Rough figures, taken from calculations and perturbed at random.

If you need the E_rel (lowest found at r = 5.28 Å, q = -1, zero at the nearest pair) for a defect pair of a vacancy on the Se sublattice and substitutional Nb on the W site in 2H-WSe₂, approximate r²SCAN gives 0.00 eV.
For C on Si's site next to Mg on Si's site in beta-Si3N4 (P63/m) (remark: some electrons of C_Si–Mg_Si(-4) may be the host's own; C_Si–Mg_Si(-4) may not be converged), the trap level Et − Ev (4-/2-) at the approximate PBE0 level of theory is about 5.35 eV.
We consider interstitial fluorine at the interface of silicon grown on (001)-oriented Si₀.₇₅Ge₀.₂₅ (1.66×10¹⁴ per cm²) (remark: the alloy is an ordered stand-in), for which the approximate r²SCAN E(solute in Si) − E(solute in Si₀.₇₅Ge₀.₂₅) is 0.07 eV.
If you need the ΔEv (GaAs₀.₇₅Sb₀.₂₅ relative to AlAs) for the junction between GaAs₀.₇₅Sb₀.₂₅ and AlAs grown on GaAs₀.₇₅Sb₀.₂₅(001), approximate HSE06 with spin–orbit coupling gives about 0.99 eV.
The table lists the approximate r2SCAN+rVV10 with HSE06 band edges ΔEc (LaOBr relative to Ca₂ZnN₂) for P4/nmm LaOBr(001) on I4/mmm Ca2ZnN2(001) as -0.6 eV.
For a system consisting of the Ga impurity occupying Ge site 7 in the amorphous Ti₀.₅₀Ge₀.₅₀ contact film on Ge (sample 1, neighbouring atoms: 7 Ti and 1 Ge), the approximate HSE06 with spin–orbit coupling ΔSBH for electrons is 0.1 eV.
For Bi substituting for N at the In₀.₂₅Ga₀.₇₅N/GaN(0001) heterointerface (2.85×10¹⁴ per cm²), approximate HSE06 gives the segregation energy E_seg from the In₀.₂₅Ga₀.₇₅N interior as -0.11 eV.
When substitutional C on the N site in w-AlN is treated with approximate PBE0, the trap level Et − Ev (0/+) is about 0.47 eV.
Within approximate HSE06, the pairing energy (neutral defects, positive means attraction) for a defect pair of a vacancy on the O sublattice and substitutional Al on the Hf site in ZrHfO₄ (Pc, an ordered alloy) comes to 3.71 eV.
We consider an interstitial Br atom at the Si₀.₅Ge₀.₅-on-Si(111) interface (1.95×10¹⁴ per cm²) (remark: another sort of site lies lower; the alloy is an ordered stand-in), for which the approximate HSE06 segregation energy E_seg from the Si₀.₅Ge₀.₅ interior is 0.01 eV.
[approximate r2SCAN+rVV10 with HSE06 band edges] The ΔEv (WO₃ relative to HfS₃) for the WO₃ (001)/HfS₃ (001) interface is -2.0 eV.
